Machine-learning estimates, not calculations

Crystal	Functional	Remark	Work of separation W$_{sep}$ [J/m^2]
CuZn (110)/YF$_3$ (001)	ML-r²SCAN+rVV10	this method failed a lab check: a work of adhesion's change between two substrates	0.57
Cmcm TiSi2(021) on Pnnm NiSb2(010)	ML-r²SCAN+rVV10	-	1.57
film of V$_3$B$_4$ (001) (Immm) on YSb (100) (Fm$\bar{3}$m)	ML-r²SCAN+rVV10	-	3.08
film of PmPo (100) (Fm$\bar{3}$m) on ThP (100) (Fm$\bar{3}$m)	ML-r²SCAN+rVV10	-	1.04
film of IrAs$_3$ (110) (Im$\bar{3}$) on CuI (110) (F$\bar{4}$3m)	ML-r²SCAN+rVV10	-	0.95
film of Hf$_2$Te (100) (C2/m) on La$_2$GeI$_2$ (0001) (R$\bar{3}$m)	ML-r²SCAN+rVV10	this method failed a lab check: work of separation	0.41
Fm-3m Cu(100) on P213 RhSi(100)	ML-r²SCAN+rVV10	-	2.92
R-3m PtCoO2(01-12) on Pmn21 Ag3PSe4(010)	ML-r²SCAN+rVV10	this method failed a lab check: work of separation	0.91